Estimates, from a fitted model

For each compound: ML-estimated elastic constant C11 [GPa]; ML-estimated thermal expansion coefficient [×10⁻⁶ K⁻¹]; ML-estimated volume per atom [Å³]; ML-estimated formation enthalpy [eV/atom]; ML-estimated Debye temperature [K]
Ni<sub>4</sub>Cd<sub>12</sub>La | 120 17.2 19.4 -0.15 231
Au<sub>0.94</sub>O<sub>0.06</sub> | 190 13.8 16.9 0.05 149
NiZn<sub>2</sub>LuGe (I4/mmm, No. 139) | 170 14.2 16.3 -0.55 287
Te<sub>0.5</sub>Kr<sub>0.5</sub> (Fm-3m, No. 225) | 24 35.1 35 -0.08 122
Ni<sub>0.9108</sub>Fe<sub>0.0792</sub>O | 310 10.9 9.2 -1.3 589
SnS<sub>1.92</sub>Se<sub>0.08</sub> | 120 11.2 23 -0.52 229
Al<sub>0.216</sub>Ga<sub>0.584</sub>Co<sub>6.32</sub>W<sub>0.88</sub> | 270 11.2 11.6 -0.07 433
Mg0.99Ni0.01O | 310 11.7 9.2 -3.1 956
NaKSeO<sub>4</sub> | 58 32.1 15.7 -1.6 321
In<sub>12</sub>Ru<sub>4</sub>La | 150 13.1 22 -0.26 248
Tl0.85Al0.15 | 42 29.0 27 0.02 82.7
Ca2.98Mg0.02Fe1.96Al0.04Si3O12 | 280 6.8 10.9 -3.0 725
Sn<sub>0.99</sub>Pd<sub>0.01</sub> | 71 18.1 28 -0.06 200
Pr<sub>2</sub>S<sub>7</sub>Si<sub>2</sub> | 74 11.9 23 -1.6 286
N<sub>1.96</sub>C<sub>0.04</sub> | 4.0 34.5 19.2 0.24 101
Sr<sub>0.88</sub>Ca<sub>0.12</sub>O | 180 13.6 16.6 -3.1 438
BiHg<sub>3</sub>Cs<sub>3</sub>Br<sub>12</sub> | 24 33.1 37 -1.1 104
Cd<sub>0.46</sub>Mg<sub>0.54</sub>O (Fm-3m, No. 225) | 250 12.5 11.0 -2.2 521
CoH<sub>6</sub>O<sub>4</sub> | 69 22.6 7.7 -1.1 449
Ni<sub>5</sub>EuB | 220 11.6 12.6 -0.29 344
Au<sub>12</sub>Zr | 190 15.5 17.1 -0.15 159
Cr<sub>2</sub>NaK<sub>3</sub>Se<sub>8</sub> | 29 27.9 29 -0.9 163
Fe<sub>2.845</sub>Mn<sub>0.08</sub>Ca<sub>0.081</sub>Mg<sub>0.069</sub>Al<sub>1.9</sub>Si<sub>3</sub>O<sub>12</sub> | 300 5.3 9.6 -2.8 712
As3Dy4FeO15 | 210 5.6 13.1 -2.7 417
Mo<sub>2.7</sub>Ir<sub>1.3</sub> | 480 7.1 15.0 -0.12 389
F6KRb2Sb | 46 29.9 19.9 -2.7 197
MnGa<sub>0.04</sub>Al<sub>1.96</sub>O<sub>4</sub> | 270 6.4 9.9 -3.1 697
IrRb<sub>4</sub>Cl<sub>8</sub> | 22 34.0 30 -1.7 146
Mo<sub>3</sub>P<sub>7</sub> | 330 7.0 14.7 -0.52 633
ZnCsF<sub>3</sub> | 80 20.6 17.1 -2.9 272
CaMgZr<sub>2</sub>O<sub>6</sub> (R-3, No. 148) | 300 8.9 12.0 -3.6 575
NiIn<sub>4</sub> | 110 18.3 22 -0.14 209